ML-r2SCAN meta-GGA predicts that Lu3GaTiS7 in P63 has an elastic constant (C11) of 112 GPa. ML-r²SCAN+rVV10 predicts that Rb2SnTe5 in No. 140 (T/K = 300) has a heat capacity weighted anharmonic linewidth percent of frequency of 3.78. ML-HSE06 hybrid DFT gives InCr(NO3)2 in R-3 a birefringence of 0.191. ML-r2SCAN meta-GGA gives Ra3La(BO3)3 in R-3 a net magnetic moment of 0.000 μB per atom.